Estimated by a model fitted to DFT

{"formula": "MgTa2O6(100)/PbS(100) junction", "xc": "ML-estimated r²SCAN+rVV10", "ideal work of separation (W_sep) [J m-2]": 0.35}
{"formula": "InGaP2(100) [zincblende (110)]/Ca3Ti2O7(100) junction", "xc": "ML-estimated r²SCAN+rVV10", "ideal work of separation (W_sep) [J m-2]": 0.82}